Estimates for ideal, clean interfaces

compound; functional; remark; result
Sb(0001) on V-ended V2AlC(0001) (211 MAX structure); ML-estimated r²SCAN+rVV10; this method has passed no lab check, and failed one on pairs that react; work of separation (WoS) 2.22 J m⁻²
film of FePt(101) on ScPt(111); ML-estimated r²SCAN+rVV10; -; work of interfacial separation 3.16 J m⁻²
P63/mmc NiSb(10-10) on P4/mbm YB4(110); ML-estimated r²SCAN+rVV10; -; work of interfacial separation 2.34 J m⁻²
I4/mmm Pt2Si(112) on Pm-3m FeCo(110); ML-estimated r²SCAN+rVV10; -; work of interfacial separation 4.11 J m⁻²
film of Ca(100) on La2O2Te(102); ML-estimated r²SCAN+rVV10; this method failed a lab check: work of separation; work of interfacial separation 0.87 J m⁻²
film of Cu2GeTe3(010) on SrCuAs(10-12); ML-estimated r²SCAN+rVV10; this method failed a lab check: work of separation; work of interfacial separation 1.1 J m⁻²
P21/c La2Si2O7(001) on Pnma CaZrO3(010); ML-estimated r²SCAN+rVV10; -; work of interfacial separation 1.32 J m⁻²
film of Nb3Pt(110) on VNi3(001); ML-estimated r²SCAN+rVV10; -; work of interfacial separation 4.6 J m⁻²